At the ML-r²SCAN+rVV10 level, Cs8U4As7CS24 in C2/m shows a hole effective mass of 15.0 m_0.
According to ML-r²SCAN+rVV10, amorphous C62Si24Ge14 oxide (remark: a learned potential made the glass) has a formation energy per atom (E_form) of -2.28 eV/atom.
According to ML-RPBE, a (0001)-oriented surface of Sb2Te7 in R-3m has an E_ads(H) from RPBE of 0.58 eV.
At the ML-r²SCAN level, TiLaC (titanium lanthanum carbide) in P3m1 shows a bulk resistivity at room temperature of 51 μΩ·cm.
According to ML-r²SCAN, Cd3Ru2O9 (cadmium ruthenium oxide) in P-1 has an average electron effective mass of 7.9 m_0.
According to ML-r²SCAN with HSE06 band edges, a C substitutional on P in Zn2SnSiP4 in I-4 (growth conditions giving the lowest defect formation energy) (remark: further charges may be stable) has a ΔHf (EF = E_VBM + Eg/2) of 1.98 eV.
At the ML-HSE level, N on S's site in Zn2SeS in R3m (remark: further charges may be stable) shows an ε(-1/0) − Ev of 0.09 eV.
According to ML-r²SCAN, Y2Hf4GaSi3 (yttrium hafnium gallium silicide) in P-4m2 has a modulus of rigidity of 59 GPa.
At the ML-HSE level, a Fe substitutional on Li in Li3SF in Pm-3m (remark: further charges may be stable) shows an ε(0/+1) − Ev of 2.89 eV.
At the ML-r²SCAN level, LaCrOTe2 in C2/m shows a modulus of rigidity of 36.4 GPa.
At the ML-GGA-PBEsol level, Hf4CN3 in P4/mmm shows a bulk resistivity at room temperature of 12.6 μΩ·cm.
At the ML-r²SCAN with hybrid band edges level, amorphous Ca2Sm2O5 on InAlAs2 (remark: a learned potential made the glass; this method failed a lab check; 4f levels left out) shows a CBM of Ca2Sm2O5 relative to InAlAs2 of 1.44 eV.
According to ML-r²SCAN+rVV10, Ba3As2S6 in R3c has a directionally averaged lattice thermal conductivity κl at 300 K for a monoisotopic composition (Peierls–Boltzmann equation, r2SCAN) of 0.53 W/(m K).
At the ML-HSE level, NaBaTaRuO6 in F-43m shows a predicted band-gap energy of 0.29 eV.
According to ML-r²SCAN+rVV10, the antiperovskite Ti3AlN(100)/half-Heusler HoNiSb(110) interface (remark: this method failed a lab check) has an interface separation energy of 2.36 J/m^2.
According to ML-r²SCAN, a (1 0 1)-oriented surface of Ta2Hf3 intermetallic in Pnma has an electron work function of 3.76 eV.
At the ML-r²SCAN level, Co0.85Zr0.02B0.13 glass (remark: a learned potential made the glass) shows a density of 8.53 g/cm³.
At the ML-r²SCAN with HSE06 band edges level, a Cl substitutional on O in SrGa2Ge2O8 in P21/c (growth conditions giving the lowest defect formation energy) (remark: further charges may be stable) shows a ΔHf (EF = E_VBM + Eg/2) of 0.81 eV.
At the ML-r²SCAN+rVV10 level, LiTlIn2Cl4 (lithium thallium indium chloride) in P2/m shows a hole effective mass of 0.42 m_0.
At the ML-r²SCAN+rVV10 with HSE06 band edges level, trigonal MgI2(0001) with a hexagonal C(0001) overlayer, coincidence cell 2 (remark: this method failed a lab check) shows a barrier height ΦBn of 1.79 eV.
According to ML-r²SCAN, Ba2GaTaO6 (barium gallium tantalum oxide) in P4mm has a hole effective mass of 1.64 m_0.
According to ML-r²SCAN+rVV10, Zn0.62Sn0.32Al0.06O1.35 glass (remark: a learned potential made the glass) has a formation energy per atom (E_form) of -1.74 eV/atom.
At the ML-r²SCAN+rVV10 level, a (1 0 0)-oriented surface of La3InSn3Se8 (lanthanum indium tin selenide) in Pnma shows an ionization potential (IP) of 4.76 eV.
At the ML model of a dielectric-dependent hybrid + spin-orbit coupling level, the junction between AgNbO3 and La0.5Y0.5Al0.25Lu0.75O3, (001) orientation, at the in-plane lattice constant of La0.5Y0.5Al0.25Lu0.75O3 (remark: this method failed a lab check) shows a CBM of La0.5Y0.5Al0.25Lu0.75O3 relative to AgNbO3 of 3.85 eV.
At the ML-r²SCAN+rVV10 level, the FeGa2S4 bilayer (remark: this method failed a lab check) shows a separation work of 0.263 J/m^2.
According to ML-r²SCAN, SiMoWSe3S3 in P-6m2 has an optical permittivity ε_opt of 10.0.
At the ML-r²SCAN+rVV10 with HSE06 band edges level, the interface between Be(0001) and Ca-terminated CaTiO3(010) (orthorhombic perovskite structure) shows a barrier height ΦBn of 0.90 eV.
According to ML-r²SCAN with HSE06 band edges, V2H on 3C-SiC(001) (remark: this method failed a lab check) has a barrier height ΦBn of 0.36 eV.
According to ML-r²SCAN with HSE06's shift, CaYOxNy glass (Ca:Y = 64:36, O:N = 80:20) (remark: a learned potential made the glass; this method failed a lab check) has a predicted Tauc bandgap Eg of 3.11 eV.
According to ML-r²SCAN+rVV10 with HSE06 band edges, a Ru(0001) contact to 1L SnS (remark: this method failed a lab check) has a barrier height ΦBn of 0.82 eV.
According to ML-r²SCAN and HSE06, Rb6Ba4Si3O13 in P213 has an optical permittivity ε_opt of 2.76.
At the ML-r²SCAN level, NaZnN in P4/nmm shows a bulk modulus K of 79 GPa.